Surrogate-model predictions

Calculations on a complex of Zn on the Zr sublattice and a single N atom replacing O at nearest-neighbour separation in baddeleyite (ZrO2) with estimated HSE06 yield a E_B (neutral) of 3.34 eV. Calculations on tungsten on the tin site beside aluminum on the tin site in rutile SnO2 with ML-predicted HSE06 yield a binding energy of the pair in charge state +1 of 1.02 eV. With estimated HSE06, we obtain for Y on the Hf site beside substitutional Mo on the Hf sublattice in hafnon, HfSiO4 a binding energy (positive if they attract) (between neutral defects) of 3.25 eV. With ML-HSE06, we obtain for the Ag-on-Si substitution and a single S atom replacing Si on neighbouring sites in silicon a binding energy (positive if they attract) (Ag_Si(-1) + S_Si(+1) → Ag_Si–S_Si(0)) of 2.31 eV. Calculations on Mn on Ga's site next to Mn on Ga's site in wurtzite GaN with surrogate HSE06 yield a complex binding energy for total charge -2 of -0.23 eV. With estimated HSE06, we obtain for one Ti atom in place of a host In atom paired with a single Mn atom replacing In at nearest-neighbour distance in zinc-blende InP [F-43m] an association energy for Mn_In(-1) + Ti_In(+1) → Mn_In–Ti_In(0) of 0.35 eV. Calculations on Ca on Zn's site next to interstitial Zn in zinc-blende ZnSe with estimated HSE06 yield a binding energy (positive if they attract) (Ca_Zn(0) + Zn_i(0) → Ca_Zn–Zn_i(0)) of 0.24 eV. Calculations on the Ti_Si-Be_i pair in 4H-SiC with surrogate HSE06 yield a binding energy associated with Ti_Si(-1) + Be_i(0) → Ti_Si–Be_i(-1) of 0.97 eV.